Values estimated by a neural network for known or invented materials (not calculations).

Calculations on InMnO3 [Pnma] with ML-r²SCAN+U and HSE06 yield a static dielectric constant κ of 21.7.
Calculations on NiVO3 [Cmcm] with ML-r²SCAN, with HSE06's ε∞ yield a static dielectric constant κ of 7.2.
With ML-r²SCAN, we obtain for orthorhombic TlCuZrS3 [Cmcm, no. 63] a static dielectric constant κ of 49.1.
With ML-r²SCAN+U+rVV10 and HSE06, we obtain for monoclinic RbMnInCl4 [P2_1/m, no. 11] a static dielectric constant κ of 11.6.
Calculations on cubic NaMgRhH6 [F-43m, no. 216] with ML-r²SCAN yield a static dielectric constant κ of 11.3.
Calculations on Fe3Sn2PbSe3S6 [C2/c] with ML-r²SCAN+U, with HSE06's ε∞ yield a static dielectric constant κ of 18.4.
With ML-r²SCAN and r²SCAN+rVV10, we obtain for monoclinic germanium monotelluride (GeTe) [Cm, no. 8] a static dielectric constant κ of 47.2.
With ML-B3LYP, we obtain for tetragonal NiY2O4 [I4_1/a, no. 88] a static dielectric constant κ of 16.2.
Calculations on orthorhombic Ca4P2O9 [Aea2, no. 41] with ML-r²SCAN yield a static dielectric constant κ of 10.6.
Calculations on Na3LiWO5 [P-1] with ML-r²SCAN yield a static dielectric constant κ of 11.3.
Calculations on tetragonal K5La4Si4S16F [I-4, no. 82] with ML-r²SCAN yield a static dielectric constant κ of 10.9.
Calculations on orthorhombic BaZn(CN2)2 [Pbca, no. 61] with ML-r²SCAN yield a static dielectric constant κ of 9.0.
With ML-HSE06+D3, we obtain for rhombohedral platinum(IV) sulfide (PtS2) [R-3m, no. 166] a static dielectric constant κ of 11.7.
Calculations on triclinic K2SnSe3 [P-1, no. 2] with ML-r²SCAN and r²SCAN+rVV10 yield a static dielectric constant κ of 7.7.
With ML-r²SCAN and HSE06, we obtain for Cu3GeO5 [Pmma] a static dielectric constant κ of 8.3.
With ML-r²SCAN, we obtain for triclinic sodium disulfate (Na2S2O7) [P-1, no. 2] a static dielectric constant κ of 5.91.
Calculations on Li5CoF8 [Cmmm] with ML-r²SCAN+U and HSE06 yield a static dielectric constant κ of 6.9.
With ML-r²SCANh, we obtain for tetragonal Ge2Ag [P4_32_12, no. 96] a static dielectric constant κ of 22.8.
With ML-r²SCAN and r²SCAN+rVV10, we obtain for triclinic AuMg2(SO3)2(OH)·H2O [P-1, no. 2] a static dielectric constant κ of 5.87.
With ML-r²SCAN, we obtain for trigonal Dy2O2Se [P-3m1, no. 164] a static dielectric constant κ of 13.2.
With ML-r²SCAN, we obtain for CdAg2SnSe2S2 [Pmn21] a static dielectric constant κ of 10.7.
With ML-r²SCAN, we obtain for trigonal ThNa2P2 [P-3m1, no. 164] a static dielectric constant κ of 18.4.
Calculations on trigonal CaGe2O6 [P-31m, no. 162] with ML-r²SCAN and PBEsol+U yield a static dielectric constant κ of 11.2.
Calculations on orthorhombic Li5ErCl8 [Cmmm, no. 65] with ML-r²SCAN+U and HSE06 yield a static dielectric constant κ of 10.0.